Output of a DFT surrogate (not first-principles results):

[ML-r2SCAN+rVV10] LiGa5S8 [F-43m], (311) surface: γ_surf = 0.52 J m⁻²